- Sr6ZrSe8 (P-3), v_Zr center: ML-r2SCAN+rVV10 with HSE06 band edges (remark: further charges may be stable) trap level E_t − E_v (0/-) 1.02 eV